Surrogate-model predictions

ML-predicted HSE06 predicts that Sr on Si's site next to interstitial Na in β-Si3N4 has a complex binding energy with E_F at mid-gap of 1.77 eV.
ML-predicted HSE06 predicts that the As_Ga-Mg_Ga pair in 3C-GaP (remark: shallow levels aren't counted) has a E_C − ε(0/-1) of 0.72 eV.
ML-HSE06 predicts that the Zn_Si-V_O complex in sinoite (Si2N2O) (remark: shallow levels aren't counted) has a transition level above valence band (-1/-2) of 3.45 eV.
ML-HSE06 gives iron in place of one hafnium atom next to a V_Hf vacancy in monoclinic HfO2 in P21/c a binding energy for E_F pinned at the conduction band's bottom of -1.44 eV.
ML-estimated HSE06 gives a V_Hf vacancy beside Ca on the Hf site in Hf0.5Zr0.5O2 in hafnia's polar orthorhombic form, with Hf and Zr in alternate (001) planes a neutral complex dissociation energy of 1.38 eV.
estimated HSE06 gives a complex of Li in place of one Si atom and a missing O atom in α-quartz SiO2 a defect-pair binding energy for Li_Si(-3) + v_O(0) → Li_Si–v_O(-3) of 0.87 eV.
estimated HSE06 gives the first-neighbour pair formed by Cu at an interstitial site and substitutional Mg on the Ge site in quartz-type GeO2 (remark: shallow levels aren't counted) a +1/0 level, VBM-referenced of 1.84 eV.
estimated HSE06 gives Br at a site normally held by O immediately neighbouring the H interstitial in rhombohedral LaAlO3 a binding energy associated with Br_O(+3) + H_i(+1) → Br_O–H_i(+4) of -0.15 eV.
estimated r2SCAN predicts that Cr(i) [0] in BeO (wurtzite) has a migration energy of 1.09 eV.
estimated HSE06 gives Al at a Zn site paired with a Ba_Zn substitution in crystalline InGaZnO4, with Ga and Zn ordered in rows (remark: shallow levels aren't counted) a position of the +2/+1 level above the VBM of 0.23 eV.
ML-HSE06 gives the nearest-neighbour configuration of Al substituting for N and the Ni_i defect in wurtzite AlN in P63mc (remark: shallow levels aren't counted) a (0/-1) level measured from the valence band maximum of 4.26 eV.
estimated HSE06 predicts that a single C atom replacing O and the Ge_Ti substitutional defect on neighbouring sites in rutile (TiO2) (remark: shallow levels aren't counted) has a transition level for +6/+4 relative to the VBM of 1.99 eV.
surrogate HSE06 gives Hf on the C sublattice and the F-on-Si substitution side by side in 4H-SiC in P63mc (remark: shallow levels aren't counted) a thermodynamic charge transition level (+2/+1) from the valence band of 0.92 eV.
ML-r2SCAN predicts that the Br_O-V_O pair [+3] in SnO2 in P42/mnm (rutile) has a migration energy of 2.23 eV.
ML-HSE06 predicts that Na at a site normally held by Si as a nearest neighbour of interstitial H in hafnon, HfSiO4 (remark: shallow levels aren't counted) has a -2/-4 level, VBM-referenced of 6.26 eV.
ML-HSE06 predicts that Al occupying one In site and the Cr_i defect side by side in bixbyite In2O3 in Ia-3 has a binding energy (positive if they attract) (between neutral defects) of 0.4 eV.
estimated HSE06 gives the B_Si-O_Ge pair in zinc-blende SiGe in F-43m (an ordered alloy) an equilibrium binding energy at the valence band's top of 1.06 eV.
ML-predicted HSE06 gives a single Au atom replacing Si directly beside an interstitial Ni atom in silicon a binding energy (attraction positive) for Au_Si(+1) + Ni_i(0) → Au_Si–Ni_i(+1) of 0.64 eV.
estimated HSE06 predicts that C on Al's site next to interstitial Be in α-Al2O3 (remark: shallow levels aren't counted) has a transition level below conduction band (-2/-3) of 1.43 eV.
ML-predicted r2SCAN gives Si on interstitial sites with charge -2 in rhombohedral YOF a migration barrier of 1.68 eV.
ML-predicted r2SCAN gives interstitial Sc atoms with charge +3 in CdTe (zinc-blende) a hopping barrier for long-range diffusion of 1.07 eV.
estimated HSE06 predicts that Al in place of one Mo atom beside substitutional Al on the Mo sublattice in 2H-MoS2 in P63/mmc (remark: shallow levels aren't counted) has a E(-3/-4) − E_VBM of 1.19 eV.
ML-predicted HSE06 predicts that the Cd_Ga-N_i pair in wurtzite GaN in P63mc has a binding energy of the complex formed via Cd_Ga(-1) + N_i(0) → Cd_Ga–N_i(-1) of 0.18 eV.
surrogate HSE06 gives a complex of substitutional C on the La site and the Hf-on-La substitution at nearest-neighbour separation in hexagonal La2O3 (remark: shallow levels aren't counted) a transition level above valence band (-5/-6) of 5.16 eV.
surrogate HSE06 predicts that a complex of interstitial copper and an extra, interstitial hydrogen atom in zinc-blende InP (remark: shallow levels aren't counted) has a transition level for +2/0 relative to the VBM of 0.8 eV.
ML-predicted HSE06 predicts that a single W atom replacing Zn and the Na-on-Zn substitution side by side in zinc-blende ZnS (remark: shallow levels aren't counted) has a transition level below conduction band (0/-1) of 0.89 eV.
ML-predicted DFT-HSE06 predicts that Si on O's site next to interstitial vanadium (V, which isn't a vacancy) in beta-Ga2O3 in C2/m (remark: shallow levels aren't counted) has a (7+/6+) transition level above the valence band of 1.28 eV.
ML-predicted HSE06 gives a vacancy left by a missing O atom and N at a site normally held by O side by side in cuprite (Cu2O) a defect-pair binding energy for N_O(+1) + v_O(0) → N_O–v_O(+1) of 0.24 eV.
ML-estimated HSE06 predicts that substitutional Ba on the Mg sublattice next to an extra, interstitial Li atom in rock-salt MgO (remark: shallow levels aren't counted) has a +1/-1 level relative to the VBM of 6.49 eV.
ML-estimated HSE06 gives Mn in place of one Zn atom beside Mn substituting for Zn in zinc-blende ZnSe in F-43m (remark: shallow levels aren't counted) a distance of the 0/-1 level below the conduction band of 0.45 eV.
ML-estimated HSE06 predicts that the Y_Ga-V_Ga complex in zinc-blende GaAs in F-43m (remark: shallow levels aren't counted) has a transition level above valence band (-2/-3) of 0.72 eV.
ML-predicted HSE06 predicts that the P_Te-W_Zn complex in ZnTe in F-43m (remark: shallow levels aren't counted) has a thermodynamic +1/0 level above the valence band of 0.93 eV.